amorphous 41.2HfO<sub>2</sub>-41.2WO<sub>3</sub>-14.7Al<sub>2</sub>O<sub>3</sub>-2.9Sc<sub>2</sub>O<sub>3</sub> (mol%)
functional: ML-r2SCAN meta-GGA
remark: a learned potential made the glass
dielectric constant κ (static): 12

amorphous Ge<sub>5</sub>As<sub>4</sub>Se<sub>91</sub>
functional: ML-r2SCAN meta-GGA
remark: a learned potential made the glass
dielectric constant κ (static): 8

amorphous As<sub>60</sub>Te<sub>10</sub>S<sub>5</sub>Se<sub>25</sub>
functional: ML-r2SCAN meta-GGA
remark: a learned potential made the glass
dielectric constant κ (static): 14

amorphous 62.6Ga<sub>2</sub>O<sub>3</sub>-37.4ZrO<sub>2</sub> (mol%)
functional: ML-r2SCAN meta-GGA
remark: a learned potential made the glass
dielectric constant κ (static): 14

amorphous Bi<sub>53</sub>H<sub>47</sub> (mass density 2.102 g cm⁻³)
functional: ML-r2SCAN meta-GGA
remark: a learned potential made the glass
dielectric constant κ (static): 23

amorphous Mg45Ge34Zn13Al8 oxide
functional: ML-r2SCAN meta-GGA
remark: a learned potential made the glass
dielectric constant κ (static): 10

amorphous 77.2HfO<sub>2</sub>-16.9SiO<sub>2</sub>-5.8Ta<sub>2</sub>O<sub>5</sub> (mol%)
functional: ML-r2SCAN meta-GGA
remark: a learned potential made the glass
dielectric constant κ (static): 16

amorphous 48.2Ta<sub>2</sub>O<sub>5</sub>-33.6La<sub>2</sub>O<sub>3</sub>-18.2ZnO (mol%)
functional: ML-r2SCAN meta-GGA
remark: a learned potential made the glass
dielectric constant κ (static): 21

amorphous 76.9SiO<sub>2</sub>-20.5GeO<sub>2</sub>-2.6B<sub>2</sub>O<sub>3</sub> (mol%)
functional: ML-r2SCAN meta-GGA
remark: a learned potential made the glass
dielectric constant κ (static): 4.1

amorphous Hf84Ba16 oxynitride with 41% N
functional: ML-r2SCAN meta-GGA
remark: a learned potential made the glass
dielectric constant κ (static): 21

amorphous 78MgO-22La<sub>2</sub>O<sub>3</sub> (mol%)
functional: ML-r2SCAN meta-GGA
remark: a learned potential made the glass
dielectric constant κ (static): 17

amorphous 76ZnO-12.5GeO<sub>2</sub>-4.2In<sub>2</sub>O<sub>3</sub>-7.3SiO<sub>2</sub> (mol%)
functional: ML-r2SCAN meta-GGA
remark: a learned potential made the glass
dielectric constant κ (static): 12

amorphous Si50Ca27B23 oxide
functional: ML-r2SCAN meta-GGA
remark: a learned potential made the glass
dielectric constant κ (static): 6.3

amorphous 68.8SiO<sub>2</sub>-27.1HfO<sub>2</sub>-4.2Al<sub>2</sub>O<sub>3</sub> (mol%)
functional: ML-r2SCAN meta-GGA
remark: a learned potential made the glass
dielectric constant κ (static): 6.3

amorphous Ge<sub>26</sub>Se<sub>53</sub>Te<sub>21</sub>
functional: ML-r2SCAN meta-GGA
remark: a learned potential made the glass
dielectric constant κ (static): 11

amorphous Al41Si39Sr20 oxynitride with 11% N
functional: ML-r2SCAN meta-GGA
remark: a learned potential made the glass
dielectric constant κ (static): 8

amorphous Ag<sub>36</sub>As<sub>20</sub>Se<sub>44</sub>
functional: ML-r2SCAN meta-GGA
remark: a learned potential made the glass
dielectric constant κ (static): 20

amorphous Y70Pb30 oxide
functional: ML-r2SCAN meta-GGA
remark: a learned potential made the glass
dielectric constant κ (static): 20

amorphous Sc50Ta41Ti9 oxide
functional: ML-r2SCAN meta-GGA
remark: a learned potential made the glass
dielectric constant κ (static): 21

amorphous In67Fe33 oxide
functional: ML-r2SCAN meta-GGA
remark: a learned potential made the glass
dielectric constant κ (static): 16

amorphous Hf42Si38Al20 oxynitride with 50% N
functional: ML-r2SCAN meta-GGA
remark: a learned potential made the glass
dielectric constant κ (static): 14

amorphous Te48N33C19 at 2.552 g/cm³
functional: ML-r2SCAN meta-GGA
remark: a learned potential made the glass
dielectric constant κ (static): 21

amorphous Ni39Pb38La23 oxide
functional: ML-r2SCAN meta-GGA
remark: a learned potential made the glass
dielectric constant κ (static): 19

amorphous Nb50Ti39Zn11 oxide
functional: ML-r2SCAN meta-GGA
remark: a learned potential made the glass
dielectric constant κ (static): 26